Predictions of a model fitted to DFT:

With ML-HSE06+SOC, we obtain for the junction between GaAs0.0625Sb0.9375 and In0.625Al0.375As0.25P0.75, coherently strained to (001)-oriented InP0.875Sb0.125 (remark: this method failed a lab check) an electron barrier from the first layer into the second of -0.13 eV.

With ML-HSE06+SOC, we obtain for GaAs0.3125P0.6875/In0.0625Al0.9375As0.4375Sb0.5625 on GaAs(001) (remark: this method failed a lab check) an electron barrier from the first layer into the second of -0.17 eV.

Calculations on the junction between In0.1875Al0.8125P and In0.625Al0.375As0.875P0.125, coherently strained to (001)-oriented GaSb with ML-HSE06+SOC (remark: this method failed a lab check) yield an electron barrier from the first layer into the second of -0.09 eV.

With ML-HSE06+SOC, we obtain for In0.0625Al0.9375Sb/In0.75Al0.25As0.75Sb0.25 on GaSb(001) (remark: this method failed a lab check) an electron barrier from the first layer into the second of -1.03 eV.

Calculations on the junction between Si0.125Ge0.875 and AlAs, coherently strained to (001)-oriented Si with ML-HSE06+SOC (remark: this method failed a lab check) yield an electron barrier from the first layer into the second of -0.22 eV.

With ML-HSE06+SOC, we obtain for the junction between AlAs0.0625P0.375Sb0.5625 and In0.375Ga0.625As, coherently strained to (001)-oriented InP (remark: this method failed a lab check) an electron barrier from the first layer into the second of -0.70 eV.

Calculations on CdSe/GaAs0.6875P0.3125 on GaAs(110) with ML-HSE06+SOC (remark: this method failed a lab check) yield an electron barrier from the first layer into the second of 0.65 eV.

Calculations on In0.9375Al0.0625As0.9375Sb0.0625/Al0.125Ga0.875Sb on AlAs0.3125Sb0.6875(001) with ML-HSE06+SOC (remark: this method failed a lab check) yield an electron barrier from the first layer into the second of 0.99 eV.

With ML-HSE06+SOC, we obtain for the junction between In0.5625Al0.4375As0.4375P0.5625 and Zn0.625Cd0.375S, coherently strained to (001)-oriented GaAs (remark: this method failed a lab check) an electron barrier from the first layer into the second of -0.38 eV.

With ML-HSE06+SOC, we obtain for the junction between GaAs0.5625Sb0.4375 and In0.375Ga0.625As0.75Sb0.25, coherently strained to (001)-oriented InAs (remark: this method failed a lab check) an electron barrier from the first layer into the second of -0.23 eV.

Calculations on the junction between In0.1875Al0.8125Sb and Zn0.3125Mg0.6875Se, coherently strained to (001)-oriented InP with ML-HSE06+SOC (remark: this method failed a lab check) yield an electron barrier from the first layer into the second of -0.16 eV.

Calculations on the junction between In0.125Ga0.875As and In0.5625Al0.4375P, coherently strained to (110)-oriented GaAs with ML-HSE06+SOC (remark: this method failed a lab check) yield an electron barrier from the first layer into the second of 0.26 eV.

With ML-HSE06+SOC, we obtain for the junction between InAs and Al0.4375Ga0.5625As0.5Sb0.5, coherently strained to (001)-oriented InAs (remark: this method failed a lab check) an electron barrier from the first layer into the second of 0.90 eV.

Calculations on the junction between Si and AlAs0.8125Sb0.1875, coherently strained to (001)-oriented InP with ML-HSE06+SOC (remark: this method failed a lab check) yield an electron barrier from the first layer into the second of 0.73 eV.

Calculations on the junction between Si0.75Ge0.25 and AlP, coherently strained to (001)-oriented GaAs with ML-HSE06+SOC (remark: this method failed a lab check) yield an electron barrier from the first layer into the second of 0.05 eV.

Calculations on the junction between GaAs0.3125Sb0.6875 and In0.75Al0.25P, coherently strained to (001)-oriented In0.625Al0.375As with ML-HSE06+SOC (remark: this method failed a lab check) yield an electron barrier from the first layer into the second of 0.09 eV.